According to an ML model of the study of adsorption in HSE06+D4 (starting from r²SCAN's structures), the (1 1 4) facet of NiPd₇ [I4/mmm, no. 139] has a HSE06-D4 Ead of N of 0.15 eV.
At the ML-DFT (r2SCAN) level, Rb2Ba2OTe2 [I4/mmm] (at 300 K) shows a lattice thermal conductivity without isotope scattering of 1.28 W/(m·K).
At the ML-r²SCAN+rVV10 level, non-crystalline TiO₂/B₂O₃/Al₂O₃-doped SiO₂ (11.3 mol% TiO₂, 8.5 mol% B₂O₃ and 4.5 mol% Al₂O₃) (remark: a learned potential made the glass) shows a Young's modulus E of 58 GPa.
According to ML-PBEsol+U, Zn₃Cu₄Ni₃O₁₀ [P2₁/m, no. 11] (remark: without LO-TO splitting) has a highest optical phonon frequency at Γ of 601 1/cm.
At the ML-r²SCAN with HSE06's shift level, non-crystalline Nb₀.₄₅Al₀.₃₃Si₀.₂₂OxNy (N/(N+O) = 0.05) (remark: a learned potential made the glass; this method failed a lab check) shows a predicted optical band gap (Tauc) of 4.20 eV.
According to ML-r²SCAN+rVV10 with HSE06 band edges, the rhombohedral Ga₂O₃(011̄2)/tetragonal Na₂HgO₂(001) heterointerface has a valence band offset ΔEv (positive if lower in the substrate) of -0.47 eV.
According to ML-DFT (r2SCAN), CuAlSi₂O₆ [C2/c, no. 15] has an εs of 6.30.
According to ML-HSE06 with spin–orbit coupling, the interface of InAlP (25% In) with HgZnSe (6.25% Hg) on GaAs(001) (remark: this method failed a lab check) has a conduction band offset ΔEc (positive if lower in the first layer) of -0.06 eV.